Surrogate-model predictions

crystal, functional, remark, interfacial work of separation [J m⁻²]
Cmcm ScSi(010) on R-3 La4Ti3O12(01-12), ML-predicted r2SCAN+rVV10, this method failed a lab check: work of separation, 1.5
hexagonal BaAg5 (10-10)/trigonal SrZn2P2 (0001), ML-predicted r2SCAN+rVV10, this method failed a lab check: work of separation, 1.1
P4/mmm NbRu(101) on I4/mmm NbPd3(001), ML-predicted r2SCAN+rVV10, -, 4.5
B2 HoRh (111)/cubic ZrRu (110), ML-predicted r2SCAN+rVV10, -, 3.5
cubic LaN (100)/trigonal MgO2H2 (0001), ML-predicted r2SCAN+rVV10, -, 0.9
fluorite-type DyH2 (110)/wurtzite-derived Zn2PN3 (100), ML-predicted r2SCAN+rVV10, this method failed a lab check: work of separation, 1.6
B2 PrMg (100)/hexagonal BaAgP (10-10), ML-predicted r2SCAN+rVV10, this method failed a lab check: work of separation, 1.4
tetragonal YSi2 (001)/cubic Ti2C (100), ML-predicted r2SCAN+rVV10, -, 2.9
Pm-3n V3Sb(111) on Pm-3m Ti3AlC(111), ML-predicted r2SCAN+rVV10, -, 4.2
tetragonal Zr3Ge (100)/cubic ZnSe (100), ML-predicted r2SCAN+rVV10, this method failed a lab check: work of separation, 2.6
orthorhombic Nb3B4 (001)/rhombohedral CaPdF6 (11-20), ML-predicted r2SCAN+rVV10, this method failed a lab check: work of separation, 5
rhombohedral NaInS2 (10-14)/orthorhombic BaTiO3 (010), ML-predicted r2SCAN+rVV10, -, 0.7